Estimated by a model fitted to DFT

polar orthorhombic HfO2, aluminum replacing a hafnium atom next to a hafnium vacancy by surrogate HSE06 → energy released by the reaction Al_Hf(-1) + v_Hf(-2) → Al_Hf–v_Hf(-3) 0.48 eV